According to ML-r2SCAN meta-GGA, BaLaAl3O7 [P21] has a high-frequency relative permittivity of 3.1.

At the ML-r2SCAN+rVV10 level, AuSn$_{4}$(010) (Ccce) on a SiO$_{2}$(10-10) (P3$_{2}$21) substrate (remark: this method failed a lab check) shows an interface separation energy of 1.4 J/m^2.

At the ML-r2SCAN meta-GGA level, Ta6Zn2Pd10S3 [Amm2] (remark: without LO-TO splitting) shows a highest-frequency Γ mode without LO–TO splitting of 336 cm^-1.

According to ML-DFT (PBEsol), ZrW [Cmmm] has a G of 52 GPa.

According to ML-HSE06 + spin-orbit coupling, the interface of InAlP (75% In) with Si on a (110) Ge substrate (remark: this method failed a lab check) has a band offset VBM(In$_{0.75}$Al$_{0.25}$P) − VBM(Si) of -0.3 eV.

According to ML-HSE06 hybrid DFT, Rb2VF6 [Immm] has an estimated bandgap of 3.2 eV.

According to ML-r2SCAN+rVV10, monolayer MoSe$_{2}$ on a Pb(111) electrode has an unrelaxed work of adhesion of 0.4 J/m^2.

According to ML-r2SCAN meta-GGA, Pd$_{4}$RhPtSn$_{2}$ [P-4m2] has a formation energy per atom of -0.4 eV per atom.

According to ML-r2SCAN+rVV10, C$_{26}$H$_{20}$P$_{4}$O$_{18}$Tb$_{2}$ [P-1] has a hole effective mass m$_{h}$* of 8 m_e.

According to ML-r2SCAN+rVV10, ZrHfO$_{x}$ glass (Zr:Hf = 96:4) (remark: a learned potential made the glass) has a density of 5.7 g/cm3.

According to ML-r2SCAN+rVV10, quasi-harmonic to first order, CdInAlS$_{4}$ [I-4] has a mean linear thermal expansion coefficient at 300 K from r2SCAN of 6 ppm/°C.

At the ML-r2SCAN+rVV10 level, ZnGa$_{2}$GeAs$_{4}$ [I-4] shows a formation energy per atom of -0.3 eV per atom.

At the ML-r2SCAN with HSE06 band edges level, Mg incorporated on the Li sublattice in LiAlSn [F-43m] (remark: further charges may be stable) shows a charge-state transition level (0/+) referenced to the VBM of 0.3 eV.

According to ML-r2SCAN meta-GGA, Al$_{7}$FeO$_{12}$ [R-3] has a formation energy per atom of -3.1 eV per atom.

According to ML-r2SCAN+rVV10, Cr(110) on Ti-ended Ti3SiC2(0001) (312 MAX structure) (remark: this method failed a lab check) has a work of interfacial separation per unit area of 4.5 J/m^2.

According to ML-r2SCAN+rVV10, BaTe$_{2}$(101) (I4/mcm) on a Mg$_{2}$GeO$_{4}$(110) (Fd-3m) substrate (remark: this method failed a lab check) has an interface separation energy of 1.4 J/m^2.

According to ML-r2SCAN meta-GGA, Te$_{0.73}$Hf$_{0.16}$Si$_{0.11}$O$_{2}$ glass (remark: a learned potential made the glass) has a static relative permittivity ε$_{r}$ of 17.

At the ML-r2SCAN meta-GGA level, ZrTaO$_{4}$ [Pna2$_{1}$] shows a formation energy per atom of -3.3 eV per atom.

At the ML-HSE06 hybrid DFT level, SbVO$_{5}$(101) surface [P4/nmm] (from the bulk band edges) shows an E$_{vac}$ − E$_{VBM}$ of 9.4 eV.

According to ML-r2SCAN+rVV10 with HSE06 band edges, WSi$_{2}$(001) (I4/mmm)/LaAlO$_{3}$(0001) (R-3c) (remark: this method failed a lab check) has a Schottky barrier to the conduction band of 1.0 eV.

At the ML-r2SCAN+rVV10 level, ZrTiTe$_{4}$ in bilayer form (remark: this method failed a lab check) shows a separation work of 0.34 J/m^2.

At the ML-r2SCAN meta-GGA level, a dilute Cu solute in In [I4$_{1}$/amd] shows an enthalpy of dissolution of the solute from its elemental form of 0.7 eV.

At the ML-DFT (PBEsol) level, NaTi$_{3}$Ni$_{2}$IrCuBi [I-4m2] shows a G of 38 GPa.

According to ML-r2SCAN meta-GGA, YCu$_{5}$(21-31) surface [P6/mmm] has a vacuum work function of 3.9 eV.